Surrogate-model predictions

At the estimated HSE06 hybrid DFT level, an yttrium dopant on a gallium site paired with a missing gallium atom in monoclinic Ga$_{2}$O$_{3}$ shows an association energy ($\mathrm{Y_{Ga}}^{×}$ + $\mathrm{v_{Ga}}$′′′ -> ($\mathrm{Y_{Ga}}$–$\mathrm{v_{Ga}}$)′′′, isolated defects minus complex) of 0.44 eV.

According to ML-predicted HSE06 hybrid DFT, a zinc dopant on an indium site paired with an interstitial lithium atom in cubic In$_{2}$O$_{3}$ has an association energy (neutral pair from neutral constituents, isolated defects minus complex) of 2.58 eV.

At the surrogate HSE06 hybrid DFT level, an interstitial chromium atom paired with an interstitial potassium atom in monoclinic HfO$_{2}$ in P2$_{1}$/c, No. 14 shows an association energy (Fermi level in the middle of the gap, isolated defects minus complex) of -0.08 eV.

At the surrogate HSE06 hybrid DFT level, an interstitial lithium atom paired with an interstitial sodium atom in alpha-quartz SiO$_{2}$ in P3$_{2}$21, No. 154 shows an association energy (Fermi level in the middle of the gap, isolated defects minus complex) of -1.1 eV.